Estimates from a network trained on simulations

A silicon monovacancy (V_Si) in triclinic GeSiTe₃ [No. 2] was studied in ML-r2SCAN with HSE06 band edges (remark: further charges may be stable), where its (0/−) charge transition level above the VBM equals 0.77 eV.
Mg3Zn2Sn3Cl16 [R-3m] was studied in ML-r2SCAN+rVV10, where its hole effective mass m_p* equals 3.10 m₀.
monoclinic Pr₆Cu₂SeS₄N₆ [No. 12] was studied in ML-r2SCAN+rVV10 (remark: 4f levels left out), where its estimated VBM–CBM gap equals 0.95 eV.
an amorphous SiO₂/HfO₂ stack with an oxide layer whose cations are 50% gallium and 50% scandium was studied in ML-r2SCAN (remark: a learned potential made the glass; this method failed a lab check; the HfO2 is largely crystalline), where its ΔVt equals -0.034 V.
amorphous Si50Zr27B16Al7 oxide was studied in ML-r2SCAN (remark: a learned potential made the glass), where its ε_s equals 7.01.
the amorphous ZrO₂/Si₃Ga interface was studied in ML-r2SCAN (remark: a learned potential made the glass), where its work per unit area to separate the interface without relaxation equals 1.83 J/m2.
Ge on P's site in ZnP2 [P43212] was studied in ML-HSE06 (remark: further charges may be stable), where its (0/−) charge transition level above the VBM equals 0.86 eV.
Within ML-HSE06, oxygen substituting for fluorine (O_F) in rhombohedral zinc hexafluorosilicate [No. 148] (remark: further charges may be stable) is found to have a (0/−) charge transition level above the VBM of 4.33 eV.
the TiGa₃(001)/SnO₂(110) interface, lattice match 2 was studied in ML-r2SCAN+rVV10 (remark: this method failed a lab check), where its work of separation W_sep equals 1.94 J/m2.
monoclinic Lu₂WO₆ [No. 15] was studied in ML-HSE06, where its estimated VBM–CBM gap equals 4.14 eV.
Oxygen on the cadmium site (O_Cd) in monoclinic ordered Mg₀.₅Cd₀.₅O [No. 8] was studied in ML-r2SCAN+rVV10 with HSE06 band edges (remark: further charges may be stable), where its (+/0) charge transition level above the VBM equals 1.04 eV.
Within ML-HSE06, the orthorhombic Ba₂In₂Se₅ (001) surface [No. 61] (from the bulk band edges) is found to have an ionization potential (IP) of 5.53 eV.
triclinic ZnInHfN₃ [No. 2] was studied in ML-PBEsol, where its modulus of rigidity equals 65 GPa.
a β-Co(111) contact to Bi₂Te₃(0001) was studied in ML-r2SCAN+rVV10 with HSE06 band edges (remark: this method failed a lab check), where its n-type barrier height equals -0.79 eV.
Within ML-r2SCAN, hexagonal SrPtO₃ [No. 186] is found to have a hole effective mass m_p* of 2.61 m₀.
Within ML-HSE06, the (001) surface of Pa3N5 [Cmcm] (from the bulk band edges) is found to have an ionization potential (IP) of 4.95 eV.
Within ML-r2SCAN+rVV10, tetragonal Na₂CdBr₄ [No. 82] is found to have a hole effective mass m_p* of 2.86 m₀.
Within ML-r2SCAN, a neutral Ga vacancy in Na2GaAlO4 [P-3m1] (Ga-rich) is found to have a defect formation enthalpy ΔH_f of 9.45 eV.
monoclinic As₂MoO₆ [No. 13] was studied in ML-r2SCAN+U, where its modulus of rigidity equals 17.3 GPa.
Within ML-r2SCAN, a dilute Co dopant in bcc tantalum is found to have a solution enthalpy referenced to the pure solute element of 0.29 eV.
Within ML-r2SCAN+rVV10, Bi3TeSe6 [P21/m] is found to have an estimated VBM–CBM gap of 0.00 eV.
The (0001) surface of Ba2AgZn [R3m] was studied in ML-r2SCAN+rVV10, where its work function Φ equals 2.56 eV.
Within ML-r2SCAN, orthorhombic GeBPO₅ [No. 59] (remark: without LO-TO splitting) is found to have a top zone-centre optical mode of 1337 1/cm.
Within ML-r2SCAN, K2Ba3Ta2W2O15 [P-3m1] (temperature: 300) is found to have an isotopically pure average lattice thermal conductivity at 300 K (r2SCAN, BTE) of 2.45 W m-1 K-1.